At the ML-r²SCAN level, the Pt3Sn(111) surface [No. 221] shows an electron work function of 5.12 eV.
According to ML-r²SCAN, the (01-14) surface of Os9O2As4 [P-3c1] has an electron work function of 4.93 eV.